Surrogate-model predictions for known or invented materials (not calculations)

Calculations on ZrO(SO4) [Pnma] with ML-r2SCAN+SOC yield a conduction-electron spin splitting of 0 meV.
With ML-r2SCAN+SOC, we obtain for Rb₂Na₃TlBr₆ [C2/m, #12] a conduction-electron spin splitting of 0 meV.
With ML-r2SCAN+SOC, we obtain for NaGaCl4 [Cccm] a conduction-electron spin splitting of 0 meV.
With ML-r2SCAN+SOC, we obtain for Cs₄Fr₃NaH₈ [R-3m, #166] a conduction-electron spin splitting of 0 meV.
Calculations on BaCaGa2P4Br2 [P21/m] with ML-r2SCAN+SOC yield a conduction-electron spin splitting of 0 meV.
With ML-r2SCAN+SOC, we obtain for Cs₃TaTe₂S₂ [Fmm2, #42] a conduction-electron spin splitting of 5 meV.
Calculations on Ra2CeGdB3RuO12 [Fm-3m] with ML-r2SCAN+SOC yield a conduction-electron spin splitting of 0 meV.
Calculations on CsZn₂GaF₈ [R-3m, #166] with ML-r2SCAN+SOC yield a conduction-electron spin splitting of 0 meV.
With ML-r2SCAN+SOC, we obtain for Ba₃OsF₁₀ [Cmcm, #63] a conduction-electron spin splitting of 0 meV.
Calculations on RbGa3 [I-4m2] with ML-r2SCAN+SOC yield a conduction-electron spin splitting of 7 meV.
Calculations on Cs₂AsBr₅ [I4mm, #107] with ML-r2SCAN+SOC yield a conduction-electron spin splitting of 0 meV.
Calculations on CsKLi2O2 [P4mm] with ML-r2SCAN+SOC yield a conduction-electron spin splitting of 0 meV.
Calculations on Pb3Hf2TiO9 [P3m1] with ML-r2SCAN+SOC yield a conduction-electron spin splitting of 9 meV.
With ML-r2SCAN+SOC, we obtain for C₁₀H₁₃NS [P1, #1] a conduction-electron spin splitting of 0 meV.
Calculations on C27H28AsCl2NPd [P1] with ML-r2SCAN+SOC yield a conduction-electron spin splitting of 1 meV.
With ML-r2SCAN+SOC, we obtain for Ce3Nd3B2N9 [I-4] a conduction-electron spin splitting of 1 meV.